Machine-learning estimates, not calculations

3C-SiC [F-43m], B on C's site next to interstitial Mn by ML-estimated HSE06 -> pair binding energy (> 0 is attractive) for neutral defects 2.31 eV